Values estimated by a neural network for real and hypothetical materials

[ML-r2SCAN] Ti3Cu4 on Ga2AsSb(110): interfacial energy = -0.05 J/m²
[ML-LDA] tetragonal YMn₄Al₈(110) slab (I4/mmm): work function φ = 4.46 eV
[ML-r2SCAN+rVV10 with HSE06 band edges] cubic FeNi₃(111)/hexagonal WS₂(0001) Schottky contact (remark: this method failed a lab check): n-type Schottky barrier = 0.65 eV
[ML-r2SCAN+rVV10] Fe(110)/HfSi(210) (FeB type) interface (remark: this method failed a lab check): interface separation energy = 3.73 J/m²
[ML-HSE06] orthorhombic Rb₂WO₄ (dirubidium tungstate) (Pnma), (101) surface, from the bulk band edges: ionization potential (IP) = 7.04 eV
[ML-HSE06] orthorhombic LiMn₂SnF₈ (Pmn2₁): predicted Eg = 4.26 eV
[ML-HSE06 with spin–orbit coupling] AlₓGa₁₋ₓN (x = 0.1875)–ZnO heterointerface grown on Al₀.₁₈₇₅Ga₀.₈₁₂₅N(0001) (remark: this method failed a lab check): valence-band offset (Al₀.₁₈₇₅Ga₀.₈₁₂₅N minus ZnO) = -0.24 eV
[ML-r2SCAN+rVV10] SnSeS homobilayer (remark: this method failed a lab check): separation energy per unit area = 0.250 J/m²